# Neural-network predictions for possibly hypothetical materials (not simulated directly)

| compound | space group | theory | static εr |
|---|---|---|---|
| tetragonal Li6 Mo2 O12 W1 | P422 | ML-HSEsol | 10 |
| monoclinic Ca1 Cr1 O7 P2 | Cc | ML-r2SCAN+U and HSE06 | 8 |
| ScAlN2 | Pa-3 | ML-r2SCAN | 17 |
| orthorhombic Cu4 Ho1 O10 Tm3 | Pna2_1 | ML-r2SCANh | 13 |